- Zr-Li compound ZrLi4 (Pnma), Li–Zr antisite pair, charge: 0: ML-r²SCAN formation energy of a close antisite pair 0.5 eV